Machine-learning estimates, not calculations

compound  functional  remark  interface separation energy [J m⁻²]
NbIr3(100)/Bi2TeO6(010) interface  ML-estimated r2SCAN+rVV10  this method failed a lab check: work of separation  3.2